Estimates from a network trained on simulations for possibly hypothetical materials.

Na2PdO2 (space group P-3m1) by ML-r2SCAN meta-GGA -> vibrational free energy F_vib at T = 100 K 50 meV/atom
Cr₂Si₄Ir₃W₄Au₃ (space group P4/mmm) by ML-r2SCAN meta-GGA -> second-order elastic constant C11 399 GPa